Surrogate-model predictions

formula, functional, remark, work of separation [J m⁻²]
Fm-3m K2O(110) on C2/m SrBi2O4(100), estimated r²SCAN+rVV10, -, 0.39
film of rhombohedral RbSmO2 (0001) on rhombohedral Sb2TeSe2 (0001), estimated r²SCAN+rVV10, -, 0.34
Pnma IrGe(001) on Fm-3m Ag(100), estimated r²SCAN+rVV10, -, 2.18
I4/mmm Ba2ZrS4(001) on Pm-3m RbCaF3(100), estimated r²SCAN+rVV10, -, 0.6
La(111) on BeO(11−20) (wurtzite structure), estimated r²SCAN+rVV10, this method failed a lab check: a work of adhesion's change between two substrates, 1.02
film of tetragonal NbTe4 (100) on cubic Ge (111), estimated r²SCAN+rVV10, this method failed a lab check: work of separation, 0.89
Im-3m Ta(111) on P63/mmc Tc(10-10), estimated r²SCAN+rVV10, -, 5.2
film of tetragonal NbP (101) on cubic GaSb (110), estimated r²SCAN+rVV10, this method failed a lab check: work of separation, 1.77